At the ML-r2SCAN meta-GGA level, orthorhombic Li2KAs2H3O6 (space group #33) (calculated at 300 K) shows a lattice thermal conductivity κ_pure of isotopically pure material of 0.96 W/m·K.